Estimates for ideal, clean interfaces

| crystal | theory | remark | work of separation [J/m2] |
|---|---|---|---|
| fcc Cu (100)/cubic SrO (100) stack | surrogate r²SCAN+rVV10 | this method failed a lab check: work of separation | 0.92 |
| Fd-3m LaMg2(100) on Pm-3m ScRh3(100) | surrogate r²SCAN+rVV10 | - | 3.85 |
| cubic Co2MnSi (111)/PuBr3-type DyCl3 (001) stack | surrogate r²SCAN+rVV10 | this method failed a lab check: work of separation | 0.88 |
| tetragonal ZrO2 (001)/mullite-type Bi2Al4O9 (001) stack | surrogate r²SCAN+rVV10 | - | 0.58 |
| β-MoTe2 (001)/γ-AgI (111)B stack | surrogate r²SCAN+rVV10 | this method failed a lab check: work of separation | 0.23 |
| rock-salt PaN (111)/SnSe (010) (Cmcm) stack | surrogate r²SCAN+rVV10 | this method failed a lab check: work of separation | 2.39 |
| L12 NbRh3 (110)/B2 PrMg (110) stack | surrogate r²SCAN+rVV10 | - | 3.94 |
| trigonal Si3N4 (10-10)/orthorhombic MoO3 (100) stack | surrogate r²SCAN+rVV10 | - | 1.32 |